* C2/m Ni3Sn4(001)/I4/mmm BaO2(110) Schottky contact, lattice match 2: ML-r²SCAN+rVV10 with HSE06 band edges (remark: this method failed a lab check) electron barrier 1.3 eV
* Fm-3m Ag(111)/F-43m AlAs(100) Schottky contact, lattice match 2: ML-r²SCAN+rVV10 with HSE06 band edges (remark: this method failed a lab check) electron barrier 1.1 eV
* P213 RhSi(100)/I-42m Cu2CdGeTe4(001) Schottky contact: ML-r²SCAN+rVV10 with HSE06 band edges (remark: this method failed a lab check) electron barrier 0.1 eV
* P21/c MoO2(010)/P41212 SiO2(101) Schottky contact: ML-r²SCAN+rVV10 with HSE06 band edges (remark: this method failed a lab check) electron barrier 3.4 eV
* I4/mmm Pt2Si(101)/Pnma CaZrO3(001) Schottky contact: ML-r²SCAN+rVV10 with HSE06 band edges (remark: this method failed a lab check) electron barrier 2.3 eV
* P6222 NbGe2(0001)/R-3m KNdSe2(0001) Schottky contact: ML-r²SCAN+rVV10 with HSE06 band edges (remark: this method failed a lab check; 4f levels left out) electron barrier 2.4 eV
* P42/mnm RuO2(100)/Fd-3m MgAl2O4(110) Schottky contact: ML-r²SCAN+rVV10 with HSE06 band edges (remark: this method failed a lab check) electron barrier 4.7 eV
* P63/mmc Be(0001)/R-3m KNdTe2(10-11) Schottky contact, lattice match 2: ML-r²SCAN+rVV10 with HSE06 band edges (remark: this method failed a lab check; 4f levels left out) electron barrier 0.9 eV